ML-DFT (r2SCAN) gives Hf4CoOs3 (Fmmm) a formation enthalpy of -0.62 eV atom⁻¹.

ML-DFT (r2SCAN) predicts that Mg$_{6}$Be$_{2}$Bi (P1) has a formation enthalpy of 0.05 eV atom⁻¹.

ML-DFT (r2SCAN) predicts that LiPuO$_{2}$(PO$_{3}$) (Pmn2$_{1}$) has a formation enthalpy of -2.89 eV atom⁻¹.

ML-r2SCAN+rVV10 gives La$_{6}$Nb$_{4}$SnP$_{2}$Se$_{13}$ (Immm) a formation enthalpy of -1.63 eV atom⁻¹.

ML-DFT (r2SCAN) predicts that UCoGa (P$\bar{6}$2m) has a formation enthalpy of -0.29 eV atom⁻¹.

ML-DFT (r2SCAN) gives V3CrPd12 (P4/mmm) a formation enthalpy of -0.24 eV atom⁻¹.

ML-HSE06+D3 predicts that AgZn$_{2}$BSe$_{4}$ (I$\bar{4}$) has a formation enthalpy of -0.46 eV atom⁻¹.

ML-r2SCAN+rVV10 predicts that Cd$_{12}$Zn$_{4}$Se$_{15}$S (R3m) has a formation enthalpy of -0.74 eV atom⁻¹.